Estimates, from a fitted model

For each compound: ML-estimated energy gap [electron volts]; ML-estimated thermal conductivity [W/m·K]; ML-estimated Debye temperature Θ_D [kelvins]; ML-estimated volume per atom [Å³]
GaSiCu<sub>0.2</sub>Ag<sub>0.8</sub>Se<sub>4</sub> | 2.5, 0.79, 225, 23.9
As<sub>2</sub>InKS<sub>7</sub> | 2.3, 0.93, 200, 25.3
Pb<sub>0.9</sub>Sr<sub>0.1</sub>CO<sub>3</sub> | 4.3, 0.95, 271, 13.53
Ba6Ga2GeSe11 | 2.1, 0.69, 198, 29.8
Ni<sub>9</sub>Te<sub>5</sub>Sr<sub>6</sub>O<sub>30</sub> | 2.7, 3.42, 423, 12.56
Pb<sub>0.81</sub>Ag<sub>0.19</sub>Se | 0.41, 0.56, 159, 27.3
SrSc2(SO3)4 | 5.3, 2.33, 350, 14.75
Gd<sub>0.98</sub>Eu<sub>0.02</sub>H<sub>3</sub>O<sub>3</sub> | 5.7, 3.08, 390, 8.96